1. CsHW2O7 (space group P-1): ML-r²SCAN effective longitudinal optical phonon frequency 51.9 meV
2. InLu$_{11}$O$_{17}$ (space group P6$_3$/mmc): ML-r²SCAN effective longitudinal optical phonon frequency 53.7 meV
3. BaAlO(BO$_3$) (space group P2$_1$/c): ML-r²SCAN effective longitudinal optical phonon frequency 43.7 meV
4. Ca2ZrV3Pd3O17 (space group C2/m): ML-r²SCAN effective longitudinal optical phonon frequency 57.7 meV
5. CaGaO2 (space group P63/mmc): ML-r²SCAN effective longitudinal optical phonon frequency 61.7 meV
6. Ba3LaIrO6 (space group R-3c): ML-r²SCAN effective longitudinal optical phonon frequency 44.3 meV
7. TlCu$_2$O$_2$ (space group I4$_1$/amd): ML-r²SCAN effective longitudinal optical phonon frequency 18.2 meV
8. ZnTaO3 (space group C2/m): ML-r²SCAN effective longitudinal optical phonon frequency 66.1 meV